Machine-learning estimates:

formula	symmetry	case	functional	remark	result
ZnSbAlSiN4	I-4	(100) surface	ML-r²SCAN	-	surface energy 1.61 J/m2
Sc15N17	P4/nmm	hydrogen interstitial (H(i))	an ML model of the study of a defect (r2SCAN, against HSE06's band edges, with one trapped carrier's self-interaction removed)	further charges may be stable	defect formation energy (DFE) with EF at the center of the band gap, under defect-favoring growth conditions -0.09 eV